Output of a DFT surrogate for known or invented materials (not calculations)

At the ML-r²SCAN with HSE06 band edges level, a Ca monovacancy in monoclinic calcium scandium fluoride (CaScF₅) (space group No. 15) (remark: further charges may be stable) shows a trap level Et − Ev (0/+) of 1.3 eV.